All results below come from a machine-learned surrogate that estimates what the named method would give; none is a calculation or measurement. Some random noise has been added.

In this work, the association energy for neutral pair from neutral constituents (energy released on pairing) for a S–Co defect pair (S_i–Co_i) in calcium fluoride (Fm-3m) at the surrogate HSE06 level is 5.6 eV.
According to surrogate HSE06, the binding energy (positive if they attract) (between neutral defects) for Br on As's site next to interstitial F in zinc-blende AlAs (F-43m) equals 2.41 eV.
Applied to interstitial Li next to interstitial Ru in zinc-blende GaAs (F-43m), surrogate HSE06 gives the pair binding energy (neutral defects, isolated defects minus complex) as about 0.9 eV.
Modelling a defect pair of a nickel-for-indium substitution and a platinum interstitial in CuAu-type InGaAs2 (alloy in an ordered configuration) with surrogate HSE06, one finds that the complex binding energy (neutral pair from neutral constituents, positive if bound) is 1.1 eV.
In the surrogate HSE06 description of a nitrogen–arsenic defect pair (N_O–As_O) in m-hafnium oxide, the binding energy of the complex (neutral defects, positive means attraction) is 1.4 eV.
Surrogate HSE06 | a single Mn atom replacing Mo adjacent to Br substituting for S in MoS₂ monolayer | pair binding energy (neutral charge states, negative if unbound) | 1.7 eV
Q: What is the surrogate HSE06 binding energy for neutral defects (energy released on pairing) for Ba on Zn's site next to interstitial Pd in wurtzite ZnO (P63mc)? A: 0.6 eV.
The table lists the surrogate HSE06 association energy (energy released on pairing) for neutral pair from neutral constituents for Cl on O's site next to interstitial N in tetragonal SrTiO3 (I4/mcm) as 2.5 eV.
At the surrogate HSE06 level, the binding energy (positive if they attract) (between neutral defects) for N on As's site next to interstitial Hf in zinc-blende GaAs (F-43m) is 1.5 eV.
Note on a substitutional Bi impurity at the S site neighboring a substitutional Cr impurity at the Mo site in 2H-MoS2: pair binding energy (neutral pair from neutral constituents, positive = bound) with surrogate HSE06 is 0.54 eV.
The surrogate HSE06 number for the association energy (neutral pair from neutral constituents, energy released on pairing) of Cu on In's site next to interstitial Pd in bixbyite In2O3 (Ia-3) is 3.05 eV.
With the surrogate HSE06 functional, the association energy (> 0 is attractive) for neutral pair from neutral constituents for a Sb-on-N substitution neighboring a vanadium-on-Si substitution in β-silicon nitride works out to 0.6 eV.
Note on the cobalt-vacancy pair (Co_i–V_Cu) in Cu2O (copper oxide) (Pn-3m, #224): complex binding energy for neutral defects (> 0 is attractive) with surrogate HSE06 is 3.20 eV.
The short answer is that the surrogate HSE06 binding energy (positive if they attract) (between neutral defects) for the Ruᵢ–C_Zn complex in ZnO is about 3.85 eV.
If you need the binding energy of the complex (isolated defects minus complex) for neutral defects for a vacancy of N next to Be on Si's site in beta-Si3N4 (P63/m), surrogate HSE06 gives 4.6 eV.
If you need the pair binding energy (neutral pair from neutral constituents, positive if bound) for the (Mo_i + Cl_i) complex in 3C-SiC, surrogate HSE06 gives 2.12 eV.
The surrogate HSE06 functional places the binding energy (positive if they attract) (between neutral defects) for a defect pair of Zr in an interstitial position and vanadium incorporated on the W sublattice in 2H-WSe2 (P6_3/mmc) at about 1.7 eV.
